Estimated by a model fitted to DFT

formula	functional	remark	result
cubic PbS(110) with an orthorhombic Ir2Si(010) overlayer	ML-estimated r2SCAN+rVV10	this method failed a lab check: work of separation	work of separation (WoS) 1.6 J/m^2
hexagonal Ru2B3(10-11) with a hexagonal Ru(10-10) overlayer	ML-estimated r2SCAN+rVV10	-	work of separation (WoS) 5.1 J/m^2
tetragonal MgSiAs2(001) with a tetragonal ZrO2(001) overlayer	ML-estimated r2SCAN+rVV10	-	work of separation (WoS) 1.2 J/m^2
Pm-3m ZrIr3(111) on Pm-3m RbAu(110)	ML-estimated r2SCAN+rVV10	this method failed a lab check: work of separation	work of separation (WoS) 1.6 J/m^2
Fm-3m PaN(111) on C2/m NbSb2(20-1)	ML-estimated r2SCAN+rVV10	-	work of separation (WoS) 2.8 J/m^2
cubic CoSi2(111) with a cubic La(100) overlayer	ML-estimated r2SCAN+rVV10	-	work of separation (WoS) 3.2 J/m^2
I4/m Ti4O5(001) on Pm-3m AuZn(100)	ML-estimated r2SCAN+rVV10	-	work of separation (WoS) 1.8 J/m^2
hexagonal Mg(10-11) with a cubic FeRh(110) overlayer	ML-estimated r2SCAN+rVV10	-	work of separation (WoS) 2.5 J/m^2
hexagonal K3Bi(0001) with a hexagonal GaN(10-10) overlayer	ML-estimated r2SCAN+rVV10	-	work of separation (WoS) 1.2 J/m^2
cubic LuPd(100) with a hexagonal BaAg5(0001) overlayer	ML-estimated r2SCAN+rVV10	-	work of separation (WoS) 2.4 J/m^2
cubic Ni3Si(110) with a tetragonal ZrH2(112) overlayer	ML-estimated r2SCAN+rVV10	-	work of separation (WoS) 4.2 J/m^2
P6/mmm TiB2(10-12) on Fm-3m Ag(110)	ML-estimated r2SCAN+rVV10	-	work of separation (WoS) 2.5 J/m^2
hexagonal NaO(10-10) with a cubic IrAs3(110) overlayer	ML-estimated r2SCAN+rVV10	-	work of separation (WoS) 1.3 J/m^2
trigonal Pr2O2Se(0001) with a tetragonal HfO2(001) overlayer	ML-estimated r2SCAN+rVV10	-	work of separation (WoS) 1.5 J/m^2
orthorhombic Sr2SnS4(100) with a tetragonal HfO2(001) overlayer	ML-estimated r2SCAN+rVV10	-	work of separation (WoS) 0.6 J/m^2
hexagonal BaAl2O4(0001) with a cubic YPd3(111) overlayer	ML-estimated r2SCAN+rVV10	this method failed a lab check: work of separation	work of separation (WoS) 1.7 J/m^2
TiAl(101) on V-ended V3Si(111) (A15 structure)	ML-estimated r2SCAN+rVV10	this method has passed no lab check, and failed one on pairs that react	interfacial cleavage energy 3.7 J/m^2
HfO2(110) (Pca2_1) with an orthorhombic Co2Si(001) overlayer	ML-estimated r2SCAN+rVV10	this method failed a lab check: work of separation	work of separation (WoS) 2.4 J/m^2
tetragonal CuInSe2(101) with a cubic Fe(100) overlayer	ML-estimated r2SCAN+rVV10	this method failed a lab check: work of separation	work of separation (WoS) 1.8 J/m^2
cubic PbTe(111) with a trigonal Ge2As2Te5(0001) overlayer	ML-estimated r2SCAN+rVV10	-	work of separation (WoS) 0.3 J/m^2
tetragonal Sr2TiO4(001) with a rhombohedral KLaO2(10-14) overlayer	ML-estimated r2SCAN+rVV10	-	work of separation (WoS) 1.5 J/m^2
Pm-3m SrHg(111) on Pm-3m ScAl3(111)	ML-estimated r2SCAN+rVV10	-	work of separation (WoS) 1.7 J/m^2
orthorhombic Cu3Ge(001) with an orthorhombic ZrSi2(010) overlayer	ML-estimated r2SCAN+rVV10	-	work of separation (WoS) 2.8 J/m^2
cubic BaSnO3(100) with a cubic ThSe(100) overlayer	ML-estimated r2SCAN+rVV10	this method failed a lab check: work of separation	work of separation (WoS) 4.1 J/m^2